| Formula | Functional | Remark | Hole barrier from the first layer into the second [eV] |
|---|---|---|---|
| junction between In0.5625Al0.125Ga0.3125P and SiSn (Sn content 6.25%) (substrate: GaAs(110)) | ML-HSE06 + spin-orbit coupling | this method failed a lab check | -0.48 |